Approximate values from a learned model for real and hypothetical materials (not simulated directly):

Q: What does ML-HSE06 with spin–orbit coupling give for the Ge–AlAsSb (Sb content 25%) heterointerface, pseudomorphic on GaSb(001)?
A: The predicted band gap Eg of the second layer is 1.1 eV.

Task: estimate the ML-HSE06 with spin–orbit coupling result for the InGaSb (In content 31.25%)–InAlAs (In content 75%) heterointerface, pseudomorphic on AlAs0.25Sb0.75(001).
Answer: predicted band gap Eg of the second layer 0.8 eV